ML estimates for real and hypothetical materials

Tl₂PtMnCl₆ in I4/m / ML-r²SCAN+U / formation energy: -1.1 eV atom⁻¹